# Learned estimates of DFT results

Compound	Symmetry	System	Theory	Remark	Result
MgB2 on BeTe(001)	-	-	ML-r2SCAN with HSE06 band edges	this method failed a lab check	electron injection barrier 1.2 eV
1T-TaS₂/GeS monolayer junction	-	-	ML-r2SCAN+rVV10	-	rigid work of separation 0.3 J/m^2
TiN(100)/ZrSe₂ monolayer junction	-	-	ML-r2SCAN+rVV10 with HSE06 band edges	this method failed a lab check	electron injection barrier 0.2 eV
Bi₄Cl₂InNdO₈	#2	-	ML-r²SCAN	4f levels left out	estimated Eg 2.5 eV
interface between Ta(110) and B₂O₃(01−11) (trigonal boria type)	-	-	ML-r2SCAN+rVV10 with HSE06 band edges	-	electron injection barrier 3.3 eV
Eu₂H₃I	#164	-	ML-r²SCAN	-	estimated Eg 0.2 eV
Ge₄Ir₃	#12	-	ML-r²SCAN	-	ħω_p 4.2 eV
junction between Hg₀.₃₁₂₅Zn₀.₆₈₇₅S₀.₁₈₇₅Se₀.₈₁₂₅ and InₓGa₁₋ₓAs (x = 0.3125), (110) orientation, at the in-plane lattice constant of GaAs	-	-	ML-HSE06+SOC	this method failed a lab check	VBO (Hg₀.₃₁₂₅Zn₀.₆₈₇₅S₀.₁₈₇₅Se₀.₈₁₂₅ − In₀.₃₁₂₅Ga₀.₆₈₇₅As) -0.7 eV
a-Ge₁₁As₁₇Se₇₂	-	-	ML-r2SCAN+D3	a learned potential made the glass	energy of formation per atom -0.1 eV atom⁻¹
O₈Ru₁₁TaZr₁₀	#112	neutral ruthenium-site vacancy (V_Ru), Ru-rich	ML-r²SCAN	-	formation enthalpy 0.8 eV
CuZn₃	#223	(100) surface plane	ML-r²SCAN	-	work function Φ 4.4 eV
C10H14N2O6S2	P21/c	interstitial S	ML-HSE	further charges may be stable	(+1/0) charge transition level above the VBM 0.7 eV
F₁₆K₈Pb₃Sr	#12	-	ML-r²SCAN	-	r2SCAN-calculated ε_inf 2.2
Ge11As4	C2/m	(20-1) surface	ML-r²SCAN	-	surface energy γ 0.7 J/m^2
CoNaO₆PdSb	#4	-	ML-r2SCAN+U	-	estimated Eg 1.1 eV
Cr₄GaO₁₆ScTl₂	#1	-	ML-r2SCAN+U	without LO-TO splitting	highest phonon wavenumber at q = 0 (without LO–TO splitting) 1025 cm-1
junction between InₓGa₁₋ₓAs (x = 0.6875) and AlₓGa₁₋ₓAs (x = 0.0625), (001) orientation, at the in-plane lattice constant of GaAs	-	-	ML-HSE06+SOC	this method failed a lab check	CBO (Al₀.₀₆₂₅Ga₀.₉₃₇₅As − In₀.₆₈₇₅Ga₀.₃₁₂₅As) 0.5 eV
Ca₂Cu₂O₁₀PtSrY₂	#12	-	ML-r2SCAN and HSE06	-	low-frequency dielectric constant 16
film of cubic ThRh₃(110) on trigonal SiO₂(10-10)	-	-	ML-r2SCAN+rVV10	this method failed a lab check	work per unit area to separate the interface into two free surfaces 3.0 J/m^2
cubic TaC(100)/tetragonal WO₃(001) Schottky contact	-	-	ML-r2SCAN+rVV10 with HSE06 band edges	this method failed a lab check	electron injection barrier -0.7 eV
junction between InP₁₋ₓSbₓ (x = 0.5) and CdS, (110) orientation, at the in-plane lattice constant of GaSb	-	-	ML-HSE06+SOC	this method failed a lab check	VBO (InP₀.₅Sb₀.₅ − CdS) 1.5 eV
H₃NiYb	#221	-	ML-r²SCAN	-	K0 112 GPa
WC/Si(001) Schottky contact, with Ba segregation	-	-	ML-r2SCAN with HSE06 band edges	this method failed a lab check	electron injection barrier 0.3 eV
Cu₂S₄Zn₃	#115	(110) surface plane, from the bulk band edges	ML-HSE	-	VBM depth below vacuum 5.8 eV
ordered Ca₀.₅Sr₀.₅AlSiN₃	#4	(101) surface plane	ML-r²SCAN	-	VBM depth below vacuum 3.9 eV
YSiSbO6	P312	(10-11) surface	ML-r2SCAN+rVV10	-	surface energy γ 1.5 J/m^2
Mg₃Ni₄Pd₃Rh₅	#62	(210) surface plane	ML-r²SCAN	-	surface energy γ 1.8 J/m^2
aeschynite-type calcium metatantalate	-	-	ML-r²SCAN	-	high-frequency relative permittivity 4.5
BBeScTe₄	#62	(210) surface plane	ML-r2SCAN+rVV10	-	VBM depth below vacuum 5.3 eV
Cl₁₁Sc₅Se₃Ti₃	#164	-	ML-r2SCAN+rVV10	-	estimated Eg 0.2 eV
interface between Sn(100) and Li₂SiO₃(100) (lithium metasilicate type)	-	-	ML-r2SCAN+rVV10	this method failed a lab check	reversible work per unit area to separate the interface into two free surfaces 0.3 J/m^2
amorphous S70Sr23Ti7 oxynitride with 30% N	-	-	ML-r²SCAN	a learned potential made the glass	energy of formation per atom -1.9 eV atom⁻¹